ZnPt2HgSe6 (R3) | ML-r2SCAN+U | Debye temperature 206 K
CaZn3O4 (Cm) | ML-r2SCAN meta-GGA | Debye temperature 333 K
SrCoAgP (P4/nmm) | ML-r2SCAN meta-GGA | Debye temperature 263 K
Cu2InAlSe2S2 (C2) | ML-r2SCAN meta-GGA | Debye temperature 298 K
Mg4CoRe2O12 (R-3m) | ML-r2SCAN+U | Debye temperature 531 K
Si16H11AgF2N3O2P (P-1) | ML-r2SCAN+rVV10 | Debye temperature 323 K
Sc2Ge4Sb2C3 (Amm2) | ML-r2SCAN+rVV10 | Debye temperature 364 K
SrAg2HfS4 (I222) | ML-r2SCAN+rVV10 | Debye temperature 180 K
Fe2AgZn3Ga4 (C2/m) | ML-r2SCAN meta-GGA | Debye temperature 336 K
CoAg3Pb2Au3 (I4mm) | ML-r2SCAN meta-GGA | Debye temperature 156 K
K3CrCl6 (P-31c) | ML-r2SCAN+U | Debye temperature 221 K
MnSi4Al3 (R-3m) | ML-r2SCAN meta-GGA | Debye temperature 570 K
La3PtTe2 (I4/mmm) | ML-r2SCAN+rVV10 | Debye temperature 190 K
Rb2SeCl6 (Fm-3m) | ML-r2SCAN+rVV10 | Debye temperature 203 K
DyNbAl2 (P4/mmm) | ML-r2SCAN meta-GGA | Debye temperature 343 K
Zr5Ti (Cmmm) | ML-r2SCAN meta-GGA | Debye temperature 281 K